Estimated by a model fitted to DFT

## Ag3Sn(100) on a diplatinum silicide (112) substrate
ML-estimated r2SCAN+rVV10 results
work of separation: 2.27 J/m²